A fitted model's guesses:

## Cd3ZnTe4 [I-42m], Li on Zn's site
an ML model of the study of a defect (r2SCAN+rVV10, against HSE06's band edges) results
remark: further charges may be stable
defect's formation energy in mid-gap, under the growth that favours it: 0.06 eV

## Cu(111) on top of SiO2(0001) (quartz structure)
ML-r2SCAN+rVV10 results
remark: this method failed a lab check
work of separation: 0.32 J/m²

## BaHf2O5 [C2/m], Ho on Hf's site
ML-hybrid DFT (HSE06) results
remark: further charges may be stable; 4f levels left out
transition level above valence band (+1/0): 0.41 eV

## Ba9Mo5O18 [Cmc2_1]
ML-r2SCAN+U results
electron effective mass: 4.5 electron masses